Machine-learning estimates, not calculations

When diffusion of the Br_O-V_O complex in θ-alumina (C2/m, no. 12) (q = +3) is calculated with ML-predicted r2SCAN, the migration barrier is 2.37 eV. When a vacancy–tantalum defect pair (V_N–Ta_Ga) in wurtzite gallium nitride (P63mc, no. 186) is calculated with ML-HSE06, the complex binding energy for Ta_Ga (q = +1) + V_N (q = +1) ⇌ (Ta_Ga-V_N) (q = +2) (isolated defects minus complex) is 0.16 eV. We ran estimated r2SCAN on Re migration by the interstitial mechanism in Si3N4 (P63/m) (β-phase, charge 0) and found that its migration barrier is 0.78 eV. We ran estimated HSE06 on a titanium–phosphorus defect pair (Ti_Zn–P_Se) in zinc-blende ZnSe and found that its complex binding energy for P_Se (q = -1) + Ti_Zn (q = 0) ⇌ (P_Se-Ti_Zn) (q = -1) (isolated defects minus complex) is 0.21 eV.